{"compound": "NiCuMg", "space_group": "C2/c", "method": "ML-r2SCAN meta-GGA", "minimum unscreened plasma energy over polarizations [eV]": 5.0}
{"compound": "As1 Au2 Te1", "space_group": "#187", "method": "ML-r2SCAN meta-GGA", "minimum unscreened plasma energy over polarizations [eV]": 6.5}